# Neural-network predictions (not calculations)

* rhombohedral InAl(BO3)2 in R32, rhombohedral: ML-r²SCAN+rVV10 shear modulus 102 GPa
* LiSiAgHgI6 in Cc: ML-r²SCAN+rVV10 shear modulus 5.3 GPa
* rhombohedral Sc2CrCu2Ir2Ru2 in R3m, rhombohedral: ML-DFT (r2SCAN) shear modulus 71 GPa
* LaPt2In in P63/mmc: ML-DFT (r2SCAN) shear modulus 34.4 GPa